ML estimates for possibly hypothetical materials (not first-principles results)

1. ZrPdBi intermetallic [No. 62]: ML-r2SCAN plasma frequency 2.53 eV
2. amorphous Nb–La–Si–Hf–O (9.9 at.% Nb, 7.9 at.% La, 7.9 at.% Si, 7.3 at.% Hf and 67 at.% O): ML-r2SCAN+rVV10 (remark: a learned potential made the glass) energy of formation -3.31 eV atom⁻¹
3. scandium metaphosphate [No. 9]: ML-r2SCAN hole effective mass 8.3 m0
4. V<sub>3</sub>Rh<sub>7</sub> intermetallic [No. 12]: ML-r2SCAN bulk modulus K 269 GPa
5. CsCaO<sub>2</sub> (cesium calcium oxide) [No. 12]: ML-r2SCAN+U bulk modulus K 45.6 GPa
6. Ti<sub>3</sub>NbGa<sub>2</sub>Pt<sub>2</sub> intermetallic [No. 156]: ML-r2SCAN shear modulus G 66 GPa
7. Na2Li2Ni2Sn6In9N9Se16 [P-6m2]: ML-r2SCAN+rVV10 ΔH<sub>f</sub> -0.52 eV atom⁻¹
8. interface of KTaO<sub>3</sub> with LaScO<sub>3</sub>, coherently strained to (001)-oriented SrZr<sub>0.25</sub>Sn<sub>0.75</sub>O<sub>3</sub>: an ML model of a dielectric-dependent hybrid + spin-orbit coupling (remark: this method failed a lab check) ΔE<sub>c</sub> (second layer relative to the first layer) 2.51 eV
9. Ba7Th3Ni6Ag4Te18 [Cm], (001) surface: ML-r2SCAN+rVV10 E<sub>vac</sub> − E<sub>VBM</sub> 4.26 eV
10. SrCa<sub>6</sub>O(PO<sub>4</sub>)<sub>4</sub>(01-15) slab [No. 166], from the bulk band edges: ML-HSE06 E<sub>vac</sub> − E<sub>VBM</sub> 5.89 eV
11. LaCoPt<sub>5</sub>Sn intermetallic [No. 143]: ML-r2SCAN ΔH<sub>f</sub> -0.61 eV atom⁻¹
12. BaCa<sub>4</sub>B<sub>2</sub> (barium calcium boride) [No. 136], (2 2 1)-oriented surface: ML-r2SCAN work function φ 2.57 eV